Estimated by a model fitted to DFT

trigonal SnS$_{2}$(0001) grown on hexagonal MoS$_{2}$(0001) by surrogate r2SCAN+rVV10 => ideal work of separation 0.27 J/m^2
orthorhombic Zr$_{3}$AlN(001) grown on orthorhombic PtSi(011) by surrogate r2SCAN+rVV10 => ideal work of separation 3.4 J/m^2
Ce(001)/ZnTiO$_{3}$(10$\bar{1}$4) (ilmenite type) stack by surrogate r2SCAN+rVV10 (remark: this method failed a lab check: a work of adhesion's change between two substrates) => ideal work of separation 2.29 J/m^2
P-6m2 WN(0001) on P21/c SrBiO3(10-1) by surrogate r2SCAN+rVV10 (remark: this method failed a lab check: work of separation) => ideal work of separation 3.95 J/m^2
Fm-3m Pd(111) on P6422 TaSi2(10-11) by surrogate r2SCAN+rVV10 => ideal work of separation 4.33 J/m^2
AlB2-type YSi$_{2}$(10$\bar{1}$0) grown on MoSi2-type OsAl$_{2}$(101) by surrogate r2SCAN+rVV10 (remark: this method failed a lab check: work of separation) => ideal work of separation 3.01 J/m^2
hexagonal MoC(10$\bar{1}$1) grown on rhombohedral Sb(0001) by surrogate r2SCAN+rVV10 => ideal work of separation 1.67 J/m^2
P-3m1 PtTe2(0001) on I41/a SrAu2O4(100) by surrogate r2SCAN+rVV10 (remark: this method failed a lab check: work of separation) => ideal work of separation 1.19 J/m^2
Cmcm NiB(010) on Pnnm OsP2(101) by surrogate r2SCAN+rVV10 (remark: this method failed a lab check: work of separation) => ideal work of separation 2.74 J/m^2
P4/nmm Ba2OTe(001) on I4mm BaSrTi2O6(110) [perovskite (100)] by surrogate r2SCAN+rVV10 => ideal work of separation 0.6 J/m^2
NaCl-type HoAs(100) grown on α-Al(111) by surrogate r2SCAN+rVV10 => ideal work of separation 1.17 J/m^2
Fm-3m RbH(110) on Imma NiFe2O4(100) [spinel (110)] by surrogate r2SCAN+rVV10 => ideal work of separation 1.1 J/m^2
Ga(010)/Li$_{3}$PO$_{4}$(110) (lithiophosphate type) stack by surrogate r2SCAN+rVV10 (remark: this method failed a lab check: a work of adhesion's change between two substrates) => ideal work of separation 0.36 J/m^2
orthorhombic V$_{3}$B$_{4}$(001) grown on cubic LaSb(100) by surrogate r2SCAN+rVV10 => ideal work of separation 2.27 J/m^2
monoclinic TaTe$_{2}$(20$\bar{1}$) grown on orthorhombic PdF$_{4}$(010) by surrogate r2SCAN+rVV10 (remark: this method failed a lab check: work of separation) => ideal work of separation 1.06 J/m^2
cubic ZrN(100) grown on orthorhombic Ag$_{2}$GeO$_{3}$(001) by surrogate r2SCAN+rVV10 (remark: this method failed a lab check: work of separation) => ideal work of separation 2.13 J/m^2
triclinic HfZrO$_{4}$(101) [baddeleyite (-101)] grown on monoclinic MgV$_{2}$O$_{6}$(001) by surrogate r2SCAN+rVV10 => ideal work of separation 1.61 J/m^2
hexagonal BN(0001) grown on rhombohedral MgPSe$_{3}$(0001) by surrogate r2SCAN+rVV10 => ideal work of separation 0.32 J/m^2
cubic LaPt$_{2}$(111) grown on cubic SrCl$_{2}$(111) by surrogate r2SCAN+rVV10 (remark: this method failed a lab check: work of separation) => ideal work of separation 0.33 J/m^2
Pm-3m HoTl(110) on Fm-3m LaMg3(111) by surrogate r2SCAN+rVV10 => ideal work of separation 1.79 J/m^2
tetragonal BaNb$_{7}$O$_{9}$(001) grown on tetragonal AgIn$_{5}$Se$_{8}$(001) by surrogate r2SCAN+rVV10 (remark: this method failed a lab check: work of separation) => ideal work of separation 0.9 J/m^2
Tl(0001)/N-ended Ta$_{2}$N($\bar{1}$2$\bar{1}$1) (ε-Fe2N type) stack by surrogate r2SCAN+rVV10 (remark: this method has passed no lab check, and failed one on pairs that react) => ideal work of separation 1.37 J/m^2
Ni(001) on Ta2C(01−12) (anti-CdI2 structure) by surrogate r2SCAN+rVV10 (remark: this method has passed no lab check, and failed one on pairs that react) => ideal work of separation 4.39 J/m^2
layered LiNbO$_{2}$(0001) grown on orthorhombic Ca$_{3}$VN$_{3}$(010) by surrogate r2SCAN+rVV10 => ideal work of separation 1.48 J/m^2